Estimates from a network trained on simulations (not first-principles results).

Crystal	Space group	System	Method	Result
Cu2WTe4	P-42c	at 300 K	ML-r2SCAN+rVV10	heat-capacity-weighted anharmonic linewidth (% of frequency) 1.0
MnCo(101̄0) surface	P6₃/mmc, No. 194	-	ML-DFT (r2SCAN)	direction-averaged surface stress (tensile positive) 1.0 N/m